* a-Sc0.36Y0.36Hf0.28Ox: ML-r2SCAN+rVV10 (remark: a learned potential made the glass) modulus of elasticity 132 GPa
* a-Al0.37Y0.34Te0.23Ta0.06Ox: ML-r2SCAN+rVV10 (remark: a learned potential made the glass) modulus of elasticity 96 GPa
* a-In0.56W0.25Zn0.19Ox: ML-r2SCAN+rVV10 (remark: a learned potential made the glass) modulus of elasticity 84 GPa
* a-Al0.55Si0.32Ti0.13Ox: ML-r2SCAN+rVV10 (remark: a learned potential made the glass) modulus of elasticity 110 GPa
* a-B0.68La0.15Ba0.1K0.07Ox: ML-r2SCAN+rVV10 (remark: a learned potential made the glass) modulus of elasticity 48.6 GPa
* amorphous Y45Ti34Hf21 oxynitride with 50% N: ML-r2SCAN+rVV10 (remark: a learned potential made the glass) modulus of elasticity 130 GPa
* amorphous Ca41Co41Na18 oxide: ML-r2SCAN+rVV10 (remark: a learned potential made the glass) modulus of elasticity 64 GPa
* amorphous Si68Te32 oxynitride with 30% N: ML-r2SCAN+rVV10 (remark: a learned potential made the glass) modulus of elasticity 84 GPa